Machine-learning estimates, not calculations

formula & space group & case & functional & result \\
\hline
beta-Si3N4 & P63/m & H_i-K_i pair & ML-estimated HSE06 & energy lowering upon pairing, H_i(-1) + K_i(-1) → H_i–K_i(-2) 0.02 eV \\
zinc-blende GaAs & F-43m & Zr substituting for Ga beside As on the Ga site & ML-estimated HSE06 & Fermi-level-dependent binding energy at the valence band's top -0.53 eV \\